trigonal Tm2O2S(01-11) with a cubic TiN(100) overlayer was studied in ML-r2SCAN+rVV10 (remark: this method failed a lab check), where its ideal work of separation (W_sep) equals 0.96 J m⁻².
cubic BeS(110) with an orthorhombic YFeO3(100) overlayer was studied in ML-r2SCAN+rVV10 (remark: this method failed a lab check), where its ideal work of separation (W_sep) equals 1.59 J m⁻².
hexagonal Al5C3N(0001) with a hexagonal ZnO(0001)A overlayer was studied in ML-r2SCAN+rVV10 (remark: this method failed a lab check), where its ideal work of separation (W_sep) equals 2.18 J m⁻².
cubic Ac(111) with a TaN(11-20) (P-6m2) overlayer was studied in ML-r2SCAN+rVV10 (remark: this method failed a lab check), where its ideal work of separation (W_sep) equals 2.88 J m⁻².
hexagonal CdSe(0001)A with an orthorhombic YSi(111) overlayer was studied in ML-r2SCAN+rVV10 (remark: this method failed a lab check), where its ideal work of separation (W_sep) equals 1.18 J m⁻².
Within ML-r2SCAN+rVV10, F-43m BN(100) on I4/mcm BaTe2(112), fit 3 (remark: this method failed a lab check) is found to have an ideal work of separation (W_sep) of 1.03 J m⁻².
P-6m2 WN(0001) on P21/c VON(100) was studied in ML-r2SCAN+rVV10 (remark: this method failed a lab check), where its ideal work of separation (W_sep) equals 3.79 J m⁻².
Within ML-r2SCAN+rVV10, tetragonal IrO2(110) with a cubic ScAs(100) overlayer (remark: this method failed a lab check) is found to have an ideal work of separation (W_sep) of 2.27 J m⁻².
Pm-3m PrMg(110) on Pnma MoO3(100) was studied in ML-r2SCAN+rVV10 (remark: this method failed a lab check), where its ideal work of separation (W_sep) equals 4.16 J m⁻².
Within ML-r2SCAN+rVV10, tetragonal HfGeO4(001) with a tetragonal Ti2N(110) overlayer (remark: this method failed a lab check) is found to have an ideal work of separation (W_sep) of 3.42 J m⁻².
orthorhombic RuP2(010) with a hexagonal YB2(10-11) overlayer was studied in ML-r2SCAN+rVV10 (remark: this method failed a lab check), where its ideal work of separation (W_sep) equals 2.42 J m⁻².
hexagonal CuAlO2(11-20) with a cubic SrF2(111) overlayer was studied in ML-r2SCAN+rVV10 (remark: this method failed a lab check), where its ideal work of separation (W_sep) equals 0.92 J m⁻².
tetragonal MoSi2(001) with a monoclinic Ni3Sn4(100) overlayer was studied in ML-r2SCAN+rVV10 (remark: this method failed a lab check), where its ideal work of separation (W_sep) equals 3.20 J m⁻².
cubic LiAlSi(100) with a tetragonal MnF2(110) overlayer was studied in ML-r2SCAN+rVV10 (remark: this method failed a lab check), where its ideal work of separation (W_sep) equals 1.14 J m⁻².
orthorhombic CrB(010) with a rhombohedral In6WO12(12-3-1) overlayer was studied in ML-r2SCAN+rVV10 (remark: this method failed a lab check), where its ideal work of separation (W_sep) equals 2.80 J m⁻².
tetragonal CuGaO2(110) with a hexagonal Pd2Si(10-10) overlayer was studied in ML-r2SCAN+rVV10 (remark: this method failed a lab check), where its ideal work of separation (W_sep) equals 1.90 J m⁻².